Estimates from a network trained on simulations (not calculations).

With ML-r²SCAN+rVV10, we obtain for Ho2AlS4 (C2/c) a lattice contribution to the thermal conductivity at 300 K (directional average, single isotope per element, r2SCAN + BTE) of 2.3 W/mK.
With ML-HSE06 + spin-orbit coupling, we obtain for the InxAl1−xSb (x = 0.1875)/AlxGa1−xSb (x = 0.6875) interface, pseudomorphic on GaSb(110) (remark: this method failed a lab check) a VBO (In0.1875Al0.8125Sb relative to Al0.6875Ga0.3125Sb) of 0.0 eV.
With ML-r2SCAN, we obtain for amorphous Ti0.52Si0.28Sc0.2O1.9 (remark: a learned potential made the glass) an estimated E_gap (incl. tail states) of 3.1 eV.
Calculations on monoclinic yttrium tin selenide Y9Sn4Se10 (Cm) with ML-r2SCAN yield a plasma frequency ωp of 2.7 eV.
With ML-r²SCAN+U and HSE06, we obtain for PbCoOsO6 (P312) a high-frequency dielectric constant of 9.
Calculations on cubic intermetallic Y2CuAl (Fm-3m) with ML-r2SCAN yield an estimated band gap of 0.0 eV.
With ML-r²SCAN+rVV10, we obtain for NbZnFe2Cu2Se5 (Ima2) a rigidity modulus of 23 GPa.
Calculations on rhombohedral sodium rhenium oxide NaReO4 (R-3) with ML-HSE06 yield a high-frequency dielectric constant of 2.5.